formula	space group	method	result
Nb₃P₂	P4/mbm, no. 127	ML-DFT (r2SCAN)	mean linear thermal expansion at 300 K 7.5 ppm/K
Tm2RuCu3Si4	P-4m2	ML-r²SCAN, quasi-harmonic to first order	mean linear thermal expansion at 300 K by r2SCAN 10.6 10⁻⁶/K
H₆KPbRh	F-43m, no. 216	ML-r²SCAN, quasi-harmonic to first order	mean linear thermal expansion at 300 K by r2SCAN 23.7 10⁻⁶/K
CdHgNi₂	Fdd2, no. 43	ML-r²SCAN, quasi-harmonic to first order	mean linear thermal expansion at 300 K by r2SCAN 18.0 10⁻⁶/K
Sc5Sb3	Pnma	ML-r²SCAN, quasi-harmonic to first order	mean linear thermal expansion at 300 K by r2SCAN 12.4 10⁻⁶/K
CaMg2MnCd4Te8	P-4m2	ML-DFT (r2SCAN)	mean linear thermal expansion at 300 K 4.7 ppm/K
Au₂Pt₃	I4/mmm, no. 139	ML-DFT (r2SCAN)	mean linear thermal expansion at 300 K 12.0 ppm/K
F₃GaH₃N	Aem2, no. 39	ML-r²SCAN+rVV10	mean linear thermal expansion at 300 K 18.8 ppm/K